Estimates, from a fitted model

# ML-estimated formation energy [eV/atom]; ML-estimated linear expansion coefficient [10⁻⁶/K]; ML-estimated Debye temperature [K]; ML-estimated shear modulus [gigapascals]
Ag1 Ni1 S2 Tl1: -0.33 18 170 17.2
Al1 I2: -0.71 28 114 5.4
Co1 Pt7: -0.04 10 261 81
Mo0.69Ag0.31O2: -1.70 11 329 33.8
Ca3 H8: -0.51 15 583 33.9
Cl4 O2 Ti6: -1.86 15 366 41.9
Er1 I1 O1: -2.99 18 201 25.2
Ge1 Na8 Sb2 Te9: -0.69 29 154 8.4
Hg1 I6 K4: -1.31 37 103 5.3
CsScO2: -2.98 13 308 32.9
F3 I1 O2 Rb2: -1.90 40 188 10.4
Ga2 Se1: -0.40 17 248 24.5
Al23Co6Nd4: -0.47 13 469 68
Cd0.48Mg0.52O: -2.20 12 511 75
P21/c Ag2S3Se: -0.10 19 179 10.9
C7 O16 Sn1: -1.45 22 285 11.1
Al17 Sn4: 0.00 20 315 25.4
Eu3Cd2Co3I4O21: -1.53 12 294 34.5
Zn3Se4: -0.67 11 244 23.5
Gd1 Ir5: -0.28 6.1 277 105
Ag9 K1 Te5: -0.23 25 138 11.9
Ce1 Si3: -0.54 12 413 61
As1 Ho1 S4: -1.00 11 255 20.0
Zr0.729Ge0.081Se2: -1.29 12 221 21.0